amorphous Si60Y27P13 oxide by ML-r2SCAN with HSE06's shift (remark: a learned potential made the glass; this method failed a lab check) => predicted Tauc gap energy E_T 6.76 eV
NbTiCdNaO6 (R3) by ML-HSE06 (remark: without LO-TO splitting) => highest phonon wavenumber at q = 0 (without LO–TO splitting) 869 cm-1